# Learned estimates of DFT results (not calculations)

Within ML-r²SCAN, amorphous Zn54Ge43In3 oxide (remark: a learned potential made the glass) is found to have an ε(0) of 10.8. Within ML-r²SCAN, Te-Sb-S glass (16 at.% Sb and 14 at.% S, balance Te) (remark: a learned potential made the glass) is found to have an ε(0) of 37.9. tantalum hafnium oxide glass (Ta0.76Hf0.24O2.38) was studied in ML-r²SCAN (remark: a learned potential made the glass), where its ε(0) equals 18.4. Sn-Se glass (39 at.% Se, balance Sn) was studied in ML-r²SCAN (remark: a learned potential made the glass), where its ε(0) equals 34.1. zirconium hafnium aluminum oxide glass (Hf/(Zr+Hf+Al) = 0.32, Al/(Zr+Hf+Al) = 0.29) was studied in ML-r²SCAN (remark: a learned potential made the glass), where its ε(0) equals 18.1. silicon aluminum germanium oxide glass (Si0.86Al0.08Ge0.06O1.96) was studied in ML-r²SCAN (remark: a learned potential made the glass), where its ε(0) equals 4.00. Within ML-r²SCAN, hafnium lanthanum aluminum oxide glass (La/(Hf+La+Al) = 0.17, Al/(Hf+La+Al) = 0.15) (remark: a learned potential made the glass) is found to have an ε(0) of 18.8. Within ML-r²SCAN, gallium silicon tungsten indium oxide glass (Si/(Ga+Si+W+In) = 0.36, W/(Ga+Si+W+In) = 0.14, In/(Ga+Si+W+In) = 0.11) (remark: a learned potential made the glass) is found to have an ε(0) of 7.5. Within ML-r²SCAN, strontium titanium calcium oxide glass (Ti/(Sr+Ti+Ca) = 0.16, Ca/(Sr+Ti+Ca) = 0.11) (remark: a learned potential made the glass) is found to have an ε(0) of 14.2. silicon lithium zirconium oxide glass (Li/(Si+Li+Zr) = 0.22, Zr/(Si+Li+Zr) = 0.2) was studied in ML-r²SCAN (remark: a learned potential made the glass), where its ε(0) equals 7.34. amorphous Si20In11Te69 was studied in ML-r²SCAN (remark: a learned potential made the glass), where its ε(0) equals 15.3. niobium silicon lanthanum oxide glass (Nb0.88Si0.07La0.05O2.415) was studied in ML-r²SCAN (remark: a learned potential made the glass), where its ε(0) equals 21.7.